# ML estimates for possibly hypothetical materials (not first-principles results)

interface of ZnCdTe (62.5% Zn) with AlSb, pseudomorphic on GaSb(001) / ML-HSE06 + SOC / estimated band gap E_g of AlSb 1.47 eV